## Mg3Zr13N12 in P-6m2, (0001) surface
ML-RPBE results
E_ads(O) from RPBE: -2.0 eV

## cubic MgCd3Te4 in P-43m, Lu replacing Cd, at the allowed chemical potentials that minimize its formation energy
ML-r2SCAN+rVV10 with HSE06 band edges results
remark: further charges may be stable
formation energy with the Fermi level at midgap: 0.8 eV

## Ca in the Cu matrix (T = 450 K)
ML-DFT-r2SCAN results
GB segregation free energy: -1.4 eV

## P6/mmm TiB2(0001) on a Cc Cu2GeSe3(010) substrate
ML-r2SCAN+rVV10 with HSE06 band edges results
remark: this method failed a lab check
electron barrier height: -0.2 eV

## tetragonal SrRh4Cu5Al4 in I4/mcm
ML-DFT-r2SCAN results
resistivity ρ at 300 K: 17 μΩ cm

## GaP0.8125Sb0.1875/Hg0.3125Mg0.6875S on GaAs(001)
ML-HSE06 + spin-orbit coupling results
remark: this method failed a lab check
conduction-band offset (Hg0.3125Mg0.6875S minus GaP0.8125Sb0.1875): -0.6 eV

## HfNi12Sn3 in P4/mmm, (114) surface
ML-DFT-r2SCAN results
E_ads(O) from r2SCAN: -0.9 eV

## orthorhombic Pd3Li11H2 in Cmmm
ML-DFT-r2SCAN results
shear elastic modulus: 18 GPa